Surrogate-model predictions

HfO2 (space group Pca21), interstitial Co next to interstitial Fe; ML-predicted HSE06 (remark: shallow levels aren't counted); transition level below conduction band (+1/0): 1.68 eV